Estimated by a model fitted to DFT

## wurtzite GaN, Hf on Ga's site next to a vacancy of Ga
estimated HSE06 results
remark: shallow levels aren't counted
ε(-1/-2) − E_V: 1.83 eV

## tetragonal SrTiO3, F on O moving with a neighbouring V_O in the +3 charge state
ML-HSE06 results
migration barrier: 0.61 eV

## 2H-MoS2 (P63/mmc), Ge at a site normally held by Mo paired with the B-on-Mo substitution at nearest-neighbour distance
ML-predicted HSE06 results
binding energy for E_F pinned at the valence band's top: 0.41 eV

## 3C-SiC, substitutional In on the C sublattice paired with O substituting for Si
ML-predicted HSE06 results
remark: shallow levels aren't counted
transition level above valence band (+1/0): 1.29 eV